ML estimates for materials that may not exist (not calculations)

1. amorphous TiOxNy (O:N = 70:30): ML-r²SCAN with HSE06's shift (remark: a learned potential made the glass; this method failed a lab check) estimated optical band gap (Tauc) 3.09 eV
2. amorphous SiZnMgOxNy (Si:Zn:Mg = 67:27:6, O:N = 65:35): ML-r²SCAN with HSE06's shift (remark: a learned potential made the glass; this method failed a lab check) estimated optical band gap (Tauc) 4.30 eV
3. amorphous Al₀.₅₁B₀.₂₅Mg₀.₂₄O₁.₃₈: ML-r²SCAN with HSE06's shift (remark: a learned potential made the glass; this method failed a lab check) estimated optical band gap (Tauc) 5.74 eV
4. amorphous Sb37Nb9S54: ML-r²SCAN with HSE06's shift (remark: a learned potential made the glass; this method failed a lab check) estimated optical band gap (Tauc) 1.24 eV
5. amorphous TaSiSrHfOxNy (Ta:Si:Sr:Hf = 70:12:13:5, O:N = 64:36): ML-r²SCAN with HSE06's shift (remark: a learned potential made the glass; this method failed a lab check) estimated optical band gap (Tauc) 3.48 eV
6. amorphous Si₀.₅₃Ti₀.₄₇O₂: ML-r²SCAN with HSE06's shift (remark: a learned potential made the glass; this method failed a lab check) estimated optical band gap (Tauc) 4.56 eV
7. amorphous Sc54Ti31Bi15 oxide: ML-r²SCAN with HSE06's shift (remark: a learned potential made the glass; this method failed a lab check) estimated optical band gap (Tauc) 3.99 eV
8. amorphous Ta48Ti35Zr17 oxide: ML-r²SCAN with HSE06's shift (remark: a learned potential made the glass; this method failed a lab check) estimated optical band gap (Tauc) 4.32 eV
9. amorphous Al₅₁Se₄₉: ML-r²SCAN with HSE06's shift (remark: a learned potential made the glass; this method failed a lab check) estimated optical band gap (Tauc) 2.18 eV
10. amorphous Zr₀.₇₅Nb₀.₂₅O₂.₁₂₅: ML-r²SCAN with HSE06's shift (remark: a learned potential made the glass; this method failed a lab check) estimated optical band gap (Tauc) 4.42 eV
11. amorphous Ta₀.₉₇Zr₀.₀₃O₂.₄₈₅: ML-r²SCAN with HSE06's shift (remark: a learned potential made the glass; this method failed a lab check) estimated optical band gap (Tauc) 4.66 eV
12. amorphous Zr47Hf39Y14 oxide: ML-r²SCAN with HSE06's shift (remark: a learned potential made the glass; this method failed a lab check) estimated optical band gap (Tauc) 5.22 eV
13. amorphous Hf24Si29Se47: ML-r²SCAN with HSE06's shift (remark: a learned potential made the glass; this method failed a lab check) estimated optical band gap (Tauc) 1.94 eV
14. amorphous Lu₀.₆₄Ti₀.₂₃Hf₀.₁₃O₁.₆₈: ML-r²SCAN with HSE06's shift (remark: a learned potential made the glass; this method failed a lab check) estimated optical band gap (Tauc) 4.45 eV
15. amorphous La₀.₇Y₀.₃O₁.₅: ML-r²SCAN with HSE06's shift (remark: a learned potential made the glass; this method failed a lab check) estimated optical band gap (Tauc) 4.96 eV
16. amorphous Nb₀.₅₉Ca₀.₂₈Al₀.₁₃O₁.₉₅: ML-r²SCAN with HSE06's shift (remark: a learned potential made the glass; this method failed a lab check) estimated optical band gap (Tauc) 4.47 eV
17. a-Ga26.6Ta8.5Zn1.8O63: ML-r²SCAN with HSE06's shift (remark: a learned potential made the glass; this method failed a lab check) estimated optical band gap (Tauc) 4.40 eV
18. amorphous Ge₁₃S₅₂Sb₁₃Te₂₂: ML-r²SCAN with HSE06's shift (remark: a learned potential made the glass; this method failed a lab check) estimated optical band gap (Tauc) 1.29 eV
19. amorphous P49Hf28La23 oxynitride with 14% N: ML-r²SCAN with HSE06's shift (remark: a learned potential made the glass; this method failed a lab check) estimated optical band gap (Tauc) 5.17 eV
20. amorphous Zr63Y37 oxide: ML-r²SCAN with HSE06's shift (remark: a learned potential made the glass; this method failed a lab check) estimated optical band gap (Tauc) 5.19 eV
21. amorphous Al₀.₄₇Si₀.₃₈P₀.₁₅O₁.₈₄: ML-r²SCAN with HSE06's shift (remark: a learned potential made the glass; this method failed a lab check) estimated optical band gap (Tauc) 6.65 eV
22. amorphous Si94Nb6 oxide: ML-r²SCAN with HSE06's shift (remark: a learned potential made the glass; this method failed a lab check) estimated optical band gap (Tauc) 5.54 eV
23. amorphous Si87La10Fe3 oxide: ML-r²SCAN with HSE06's shift (remark: a learned potential made the glass; this method failed a lab check) estimated optical band gap (Tauc) 6.16 eV
24. amorphous S₃₈Sb₁₄Se₄₈: ML-r²SCAN with HSE06's shift (remark: a learned potential made the glass; this method failed a lab check) estimated optical band gap (Tauc) 1.48 eV
25. amorphous Mg₀.₅₆Al₀.₄₄O₁.₂₂: ML-r²SCAN with HSE06's shift (remark: a learned potential made the glass; this method failed a lab check) estimated optical band gap (Tauc) 4.69 eV
26. amorphous Ag18S66Te16: ML-r²SCAN with HSE06's shift (remark: a learned potential made the glass; this method failed a lab check) estimated optical band gap (Tauc) 0.86 eV
27. amorphous Sr39Zr28Hf19Y14 oxide: ML-r²SCAN with HSE06's shift (remark: a learned potential made the glass; this method failed a lab check) estimated optical band gap (Tauc) 5.27 eV
28. amorphous Zr70Y30 oxynitride with 59% N: ML-r²SCAN with HSE06's shift (remark: a learned potential made the glass; this method failed a lab check) estimated optical band gap (Tauc) 2.90 eV
29. amorphous Zr54Hf46 oxynitride with 31% N: ML-r²SCAN with HSE06's shift (remark: a learned potential made the glass; this method failed a lab check) estimated optical band gap (Tauc) 3.42 eV
30. amorphous Ge₁₂Se₄₅Te₄₃: ML-r²SCAN with HSE06's shift (remark: a learned potential made the glass; this method failed a lab check) estimated optical band gap (Tauc) 0.91 eV
31. amorphous La66Si24W10 oxide: ML-r²SCAN with HSE06's shift (remark: a learned potential made the glass; this method failed a lab check) estimated optical band gap (Tauc) 4.73 eV
32. amorphous SiBiZrOxNy (Si:Bi:Zr = 77:13:10, O:N = 68:32): ML-r²SCAN with HSE06's shift (remark: a learned potential made the glass; this method failed a lab check) estimated optical band gap (Tauc) 3.91 eV